Estimates, from a fitted model

# ML-estimated band gap [eV]; ML-estimated static dielectric constant; ML-estimated melting point T_m [K]
CuIn₀.₅Ga₀.₅S₂: 1.90, 9.9, 1387
CuSb₂MoO₇: 1.71, 24.3, 995
Cu₀.₈₉InMn₀.₁₁Te₂: 1.04, 12.8, 1009
Cs₂AgBi₀.₂Sb₀.₈Br₆: 2.14, 13.4, 803
Zn₂GeS₄: 3.12, 8.8, 1314
Y2Se3: 2.22, 14.2, 1883
SnK₂SrTe₄: 1.52, 11.0, 1105
CuBa₂P₃O₁₂: 2.81, 7.0, 1305